Estimated by a model fitted to DFT

- 4H-SiC [P63mc], Bi on the C sublattice adjacent to Pt on the Si sublattice: surrogate HSE06 pair binding energy for a Fermi level at the conduction band's bottom 1.47 eV
- C [Fd-3m], iron migration by the interstitial mechanism, diamond-cubic, charge +1: surrogate r2SCAN diffusion barrier 1.12 eV
- NiSi [Pnma], Ag_Si + V_Si complex, orthorhombic: surrogate r2SCAN hopping barrier for long-range diffusion 1.86 eV
- MgO, substitutional La on the Mg sublattice diffusing with a Mg vacancy, q = -1, rock-salt: ML-estimated r2SCAN migration barrier 3.05 eV
- diamond-cubic Ge [Fd-3m], nearest-neighbour pair of interstitial Cl and Cl at an interstitial site: ML-estimated HSE06 (remark: shallow levels aren't counted) transition level above valence band (+2/0) 0.37 eV
- zinc-blende ZnTe, Ga on Zn's site next to Ge on Zn's site: surrogate HSE06 (remark: shallow levels aren't counted) ε(+3/+1) referenced to the valence band edge 0.54 eV
- θ-Al2O3, Sc on Al's site next to interstitial Al: estimated HSE06 binding energy of the -1 complex 1.1 eV
- wurtzite GaN [P63mc], substitutional K on the Ga site and one C atom in place of a host N atom on neighbouring sites: ML-predicted HSE06 (remark: shallow levels aren't counted) ε(+1/-1) referenced to the valence band edge 1.34 eV
- bixbyite In2O3 [Ia-3], complex of an As atom occupying an In site and a Na atom occupying an In site: estimated HSE06 (remark: shallow levels aren't counted) ε(+2/+1) − E_V 0.33 eV
- β-Ga2O3, Ta on the Ga site paired with a Na_i interstitial: estimated HSE06 binding energy (positive if they attract) (Ta_Ga(+2) + Na_i(+1) → Ta_Ga–Na_i(+3)) -0.68 eV
- Si, 0 state of the Ti_Si-V_Si pair, diamond-cubic: estimated r2SCAN rate-limiting migration barrier 1.8 eV
- monoclinic HfO2, +2 state of Te_O–V_O pair: ML-predicted r2SCAN migration enthalpy 3.07 eV